Surrogate-model predictions

## monoclinic hafnia, barium–arsenic defect pair (Ba_Hf–As_O)
ML-predicted HSE06 results
binding energy (positive if bound) for Fermi level at the host's own trapped hole's level: 1.34 eV